These calculated values have been blurred a little, so none is exact

ZnO (P6<sub>3</sub>mc), migration of the Sb interstitial, wurtzite, q = +3 by approximate r2SCAN (remark: In r2SCAN a form with the displaced host atom further from the guest, or the host further rearranged, lies up to 0.3 eV below the lowest compact form) => ΔE<sub>m</sub> for migration in the (0 0 1) plane 0.88 eV
HfO2 (Pca21), Co migration by the interstitial mechanism, polar orthorhombic, charge +3 by approximate HSE06 (remark: At the highest saddle the closed shell isn't the lowest electronic state; If the spin changes on the way, to 4 unpaired electrons, the barrier in r2SCAN could be as low as 2.86 eV; If the spin changes on the way, to 4 unpaired electrons, the barrier in HSE06 could be as low as 2.84 eV; If the spin changes on the way, to 2 unpaired electrons, the barrier in r2SCAN in the smaller cell could be as low as 3.11 eV) => migration barrier E<sub>m</sub> in the [0 0 1] direction 3.96 eV
bixbyite In<sub>2</sub>O<sub>3</sub>, Ti-on-In substitution paired with a Ge-on-In substitution (Ti<sub>In</sub>–Ge<sub>In</sub>) by approximate HSE06 => E<sub>bind</sub> for Fermi level in the middle of the gap (energy cost of separating the pair) 0.11 eV
cubic Sc<sub>2</sub>O<sub>3</sub> (Ia-3), O monovacancy paired with a Zr-on-Sc substitution (V<sub>O</sub>–Zr<sub>Sc</sub>) by approximate HSE06 => E<sub>bind</sub> for neutral pair from neutral constituents (energy cost of separating the pair) 0.71 eV
diamond cubic Si (Fd-3m), B on Si's site next to interstitial Mn by approximate HSE06 => E<sub>bind</sub> for B<sub>Si</sub>[1−] + Mn<sub>i</sub>[2+] -> (B<sub>Si</sub>–Mn<sub>i</sub>)[1+] (energy cost of separating the pair) 1.47 eV
HfZrO<sub>4</sub> (Pc), Sr-on-Hf substitution paired with a C-on-O substitution (Sr<sub>Hf</sub>–C<sub>O</sub>), alloy in an ordered configuration by approximate HSE06 => transition level (4−/3−) above E<sub>v</sub> 3.52 eV
zircon-type ZrSiO<sub>4</sub>, N-on-O substitution paired with a La-on-Zr substitution (N<sub>O</sub>–La<sub>Zr</sub>) by approximate HSE06 => E<sub>bind</sub> for La<sub>Zr</sub>[1−] + N<sub>O</sub>[2+] -> (La<sub>Zr</sub>–N<sub>O</sub>)[1+] (energy cost of separating the pair) 0.94 eV
quartz (SiO<sub>2</sub>) (P3<sub>2</sub>21), C-on-O substitution paired with a B-on-Si substitution (C<sub>O</sub>–B<sub>Si</sub>) by approximate HSE06 (remark: B_Si–C_O(-3) has rearranged away from the named sites; B_Si–C_O(-3) may not be converged) => triple acceptor level (3−/2−) above E<sub>v</sub> 6.68 eV
4H-SiC, C self-interstitial paired with C on the Si site (C<sub>i</sub>–C<sub>Si</sub>) by approximate HSE06 => E<sub>bind</sub> for neutral pair from neutral constituents (energy cost of separating the pair) 3.85 eV
wurtzite AlN (P63mc), Zn on Al's site by approximate HSE06 => acceptor ionization energy (1−/0) 0.52 eV
2H-WS<sub>2</sub>, W monovacancy paired with a Re-on-W substitution (V<sub>W</sub>–Re<sub>W</sub>) by approximate HSE06 (remark: the donor level of Re_W is probably too deep) => E<sub>bind</sub> for neutral pair from neutral constituents (energy cost of separating the pair) 1.31 eV
Al2O3 (C2/m), Be migration by the interstitial mechanism, θ-phase, charge +2 by approximate HSE06 => migration barrier E<sub>m</sub> in the [0 1 0] direction 1.02 eV